Machine-learning estimates, not calculations

| Compound | Functional | Remark | Work of separation [J m-2] |
|---|---|---|---|
| R-3m LiCoO2(0001) on Immm Na2PtO2(011) | surrogate r²SCAN+rVV10 | - | 1.72 |
| Fe(110) grown on Ge(110) | surrogate r²SCAN+rVV10 | this method failed a lab check: work of separation | 3.1 |
| YGe3(010) grown on Ti5Si3(10-11) | surrogate r²SCAN+rVV10 | - | 3.37 |
| ZrGe2(010) grown on YAlO3(100) | surrogate r²SCAN+rVV10 | this method failed a lab check: work of separation | 1.52 |
| MgB2(10-10) grown on Mo3Te4(10-11) | surrogate r²SCAN+rVV10 | - | 1.13 |
| Fm-3m LiBr(110) on Fm-3m RbI(100) | surrogate r²SCAN+rVV10 | - | 0.21 |
| ZrB12(100) grown on Ni2Ge(100) | surrogate r²SCAN+rVV10 | - | 3.36 |
| R-3 CaSnO3(01-12) on Cmc21 BaMgF4(010) | surrogate r²SCAN+rVV10 | - | 0.85 |
| OsAl2(101) grown on Li2ZrF6(10-10) | surrogate r²SCAN+rVV10 | - | 0.58 |
| Hf(0001) grown on Co2FeAl(100) | surrogate r²SCAN+rVV10 | - | 5.47 |
| Mo(110) grown on Hf2Si(101) | surrogate r²SCAN+rVV10 | - | 4.08 |
| TaC(100) grown on KH(100) | surrogate r²SCAN+rVV10 | this method failed a lab check: work of separation | 0.68 |
| Fe(110) on HfO2(001) (baddeleyite structure) | surrogate r²SCAN+rVV10 | this method failed a lab check: a work of adhesion's change between two substrates | 1.84 |
| V3B2(100) grown on RuO2(100) | surrogate r²SCAN+rVV10 | - | 5.48 |
| Cu(111) grown on PbF2(111) | surrogate r²SCAN+rVV10 | this method failed a lab check: work of separation | 0.66 |
| KBr(110) grown on ilmenite-type CaSnO3(10-14) | surrogate r²SCAN+rVV10 | - | 0.57 |
| hexagonal Co(0001) grown on Hf3AlN(001) | surrogate r²SCAN+rVV10 | - | 3.96 |
| CuAu(101) on top of ilmenite-structured MgTiO3(0001) | surrogate r²SCAN+rVV10 | this method failed a lab check: a work of adhesion's change between two substrates | 0.81 |
| R-3m AgScO2(01-12) on P42/mnm MnO2(100) | surrogate r²SCAN+rVV10 | - | 1.15 |
| MoN(11-20) grown on WN(0001) | surrogate r²SCAN+rVV10 | - | 5.41 |
| Pm-3m LaPd3(100) on Pnma Sb2Se3(101) | surrogate r²SCAN+rVV10 | this method failed a lab check: work of separation | 1.85 |
| V3B2(201) grown on tetragonal YSi2(001) | surrogate r²SCAN+rVV10 | - | 3.36 |
| hexagonal NbN(10-10) grown on CoB(110) | surrogate r²SCAN+rVV10 | - | 2.92 |
| Pa(110) grown on Pr2O2Te(103) | surrogate r²SCAN+rVV10 | this method failed a lab check: work of separation | 2.22 |